Machine-learning estimates, not calculations

I-42d CuBSe2(110) on Pnna BiTaO4(010)
functional: estimated r2SCAN+rVV10
work of interfacial separation: 0.36 J m⁻²

Fd-3m ZnGa2O4(100) on Fd-3m C(100)
functional: estimated r2SCAN+rVV10
work of interfacial separation: 3.8 J m⁻²

Pm-3m KZnF3(100) on P21/c NdSe2(100)
functional: estimated r2SCAN+rVV10
work of interfacial separation: 1.02 J m⁻²

Nb(110) on In2O3(0001) (corundum structure)
functional: estimated r2SCAN+rVV10
remark: this method failed a lab check: a work of adhesion's change between two substrates
work of separation (WoS): 3.47 J m⁻²

Cu3Au(111) on LiF(001)
functional: estimated r2SCAN+rVV10
remark: this method failed a lab check: a work of adhesion's change between two substrates
work of separation (WoS): 0.38 J m⁻²

PbF2(111) covered by WC(10-10)
functional: estimated r2SCAN+rVV10
remark: this method failed a lab check: work of separation
work of interfacial separation: 0.73 J m⁻²

Ir2Si(001) covered by TaB(010)
functional: estimated r2SCAN+rVV10
work of interfacial separation: 5.59 J m⁻²

P-4m2 InGaAs2(001) [zincblende (100)] on F-43m ZnSe(110)
functional: estimated r2SCAN+rVV10
work of interfacial separation: 0.48 J m⁻²

Bi2O2Te(103) covered by AlTi4N3(0001)
functional: estimated r2SCAN+rVV10
remark: this method failed a lab check: work of separation
work of interfacial separation: 3.59 J m⁻²

HfTe3(001) covered by LaRh(010)
functional: estimated r2SCAN+rVV10
work of interfacial separation: 1.5 J m⁻²

P4/nmm SrHCl(001) on P-4m2 AlGaAs2(001) [zincblende (100)]
functional: estimated r2SCAN+rVV10
work of interfacial separation: 0.46 J m⁻²

Pm-3m HoHg(110) on Pa-3 MgSe2(110)
functional: estimated r2SCAN+rVV10
remark: this method failed a lab check: work of separation
work of interfacial separation: 2.53 J m⁻²